About these data: all values are estimated by a machine-learned model of the named method and are neither calculated nor measured. Some random noise has been added.

System: the Rh(111)/Li2CO3(001) (zabuyelite structure) interface after the addition of 8.5e14 atoms/cm² of S (remark: this method failed a lab check: a work of adhesion's change between two substrates); functional: ML-r2SCAN+rVV10; separation energy per unit area (after relaxation, impurity kept on the side that minimizes the energy): 0.3 J/m2.
System: the Ag(111)/CuAl2-type Ni2B(112) stack with N at an areal density of 8.5 nm^-2 between the layers (remark: not checked against measurements); functional: ML-r2SCAN; relaxed film-substrate work of separation: 0.91 J/m2.
Method: ML-r2SCAN+rVV10; property: relaxed work of separation (cost per unit area of detaching the film, with the impurity on the more favourable face); structure: the Pt(001)/delafossite-type PtCoO2(11-20) stack with 3.5 atoms of H per square nanometre between the layers (remark: this method has passed no lab check, and failed one on pairs that react); value: 2.5 J/m².
For a system consisting of Ir(001) deposited over C at an areal density of 7.5 nm^-2 on Bi2O3(010) (bismite structure) (remark: not checked against measurements), the ML-r2SCAN work of separation after relaxation is about 0.4 J/m2.
The ML-r2SCAN+rVV10 data give the work of separation (relaxed, with the impurity staying on whichever surface gives the lower energy) for the Cr(110)/rock salt-type TaN(110) interface after the addition of an amount of P equivalent to 0.17 ML (remark: this method has passed no lab check, and failed one on pairs that react) as 3.5 J/m2.
For the Li-on-Ge substitution next to C at an interstitial site in SiGe, ordered as zinc blende (the real alloy is random), ML-HSE06 gives the pair binding energy (energy of the isolated neutral defects minus that of the neutral pair) as 3.5 eV.
The ML-HSE06 value of the binding energy (drop in energy from two distant neutral defects to one neutral pair) for a single O vacancy adjacent to one Cu atom in place of a host Al atom in Al2O3 (R-3c) is 5.4 eV.
The defect-pair binding energy obtained with ML-HSE06 for Ta substituting for Al paired with interstitial vanadium at nearest-neighbour distance in wurtzite AlN (remark: all defects neutral) is 0.8 eV.
This section concerns Al2O3 (R-3c) containing H substituting for O and Cl substituting for O as nearest neighbours (remark: all defects neutral), whose defect-pair binding energy in ML-HSE06 is about 3.4 eV.
According to ML-r2SCAN, the interface segregation energy (lowest-energy interface site minus semiconductor bulk site) for substitutional Mg at the interface of Ge(001) with an overlayer of Ni2Ge (remark: an idealized interface) equals about -2.2 eV.
